Formula  Space group  Case  Method  Remark  Result
Cs3AlGe2O7  C2/c, No. 15  -  ML-r2SCAN  -  ε(0) 7.6
Mn2Pd7Au3  Fmmm, No. 69  (113) face  ML-r2SCAN  -  workfunction 4.91 eV
Ba6ScAl(BO3)6  R-3, No. 148  lanthanum incorporated on the aluminum sublattice, optimal growth conditions for forming the defect  ML-r²SCAN with HSE06 band edges  further charges may be stable  E_form (EF at midgap) 1.28 eV
CsCl-type ErMg (100) deposited on trigonal La2O3 (0001)  -  -  ML-r²SCAN+rVV10  this method failed a lab check  work of separation per unit area 1.48 J m⁻²
Rh2CrSi  Cmcm, No. 63  neutral chromium vacancy defect, in the chromium-rich limit  ML-r2SCAN  -  formation enthalpy 1.50 eV
Br3IrN3  R-3, No. 148  -  ML-TASK  -  predicted bandgap 0.31 eV
Ca3Sc2Ge3O12  Ia-3d  (110) surface  an ML model of the study of adsorption in HSE06+D4 (starting from r²SCAN's structures)  -  ΔE_ads(OH) at the HSE06-D4 level 0.07 eV
Al8Se3S5  R3m  -  ML-HSE06  -  predicted bandgap 1.85 eV